Machine-learning estimates, not calculations

ML-predicted r2SCAN+rVV10 predicts that cubic CsAu(110) with a cubic V3Sn(110) overlayer (remark: this method failed a lab check: work of separation) has a work per unit area to separate the interface into two free surfaces of 1.6 J/m2.
ML-predicted r2SCAN+rVV10 predicts that tetragonal BiOI(001) with a cubic Pd3Sn(100) overlayer (remark: this method failed a lab check: work of separation) has a work per unit area to separate the interface into two free surfaces of 1 J/m2.
ML-predicted r2SCAN+rVV10 predicts that R-3 CaSnF6(01-12) on R-3m RbHoSe2(10-14) has a work per unit area to separate the interface into two free surfaces of 0.5 J/m2.
ML-predicted r2SCAN+rVV10 gives cubic FeRh(111) with a monoclinic Ir4Si5(100) overlayer a work per unit area to separate the interface into two free surfaces of 3.6 J/m2.
ML-predicted r2SCAN+rVV10 gives P63/mmc TaS2(0001) on Pnma PdSi(101) a work per unit area to separate the interface into two free surfaces of 1.2 J/m2.
ML-predicted r2SCAN+rVV10 gives K2NiF4-type Ba2ZrS4(001) with an orthorhombic MoGe2(101) overlayer (remark: this method failed a lab check: work of separation) a work per unit area to separate the interface into two free surfaces of 1.1 J/m2.
ML-predicted r2SCAN+rVV10 predicts that cubic ScPd3(110) with a FeSi-type PdGa(110) overlayer has a work per unit area to separate the interface into two free surfaces of 3.8 J/m2.
ML-predicted r2SCAN+rVV10 gives tetragonal PrOBr(001) with a tetragonal Ba3TiS5(001) overlayer a work per unit area to separate the interface into two free surfaces of 0.5 J/m2.